Estimated by a model fitted to DFT

According to surrogate r2SCAN+rVV10, the Ti-terminated 211 MAX-type Ti$_{2}$GaC(0001)/CuPd(110) interface (remark: this method has passed no lab check, and failed one on pairs that react) has a reversible work per unit area to separate the interface into two free surfaces of 4.73 J/m2.

At the surrogate r2SCAN+rVV10 level, an orthorhombic Zr$_{3}$AlN(001)/cubic SrO(100) junction (remark: this method failed a lab check: work of separation) shows a work per unit area to separate the interface into two free surfaces of 0.97 J/m2.